Machine-learning estimates, not calculations

With surrogate r²SCAN+rVV10, we obtain for hexagonal Dy(0001) on cubic PbSe(100) (remark: this method failed a lab check: work of separation) an interface separation energy of 1.9 J m-2.
Calculations on orthorhombic ScGe2(001) on trigonal BaMg2P2(0001) with surrogate r²SCAN+rVV10 (remark: this method failed a lab check: work of separation) yield an interface separation energy of 1.1 J m-2.
With surrogate r²SCAN+rVV10, we obtain for orthorhombic BaCl2(001) on cubic GaAs(111)A an interface separation energy of 0.5 J m-2.
With surrogate r²SCAN+rVV10, we obtain for cubic Ir(110) on perovskite PrScO3(101) (remark: this method failed a lab check: work of separation) an interface separation energy of 2.4 J m-2.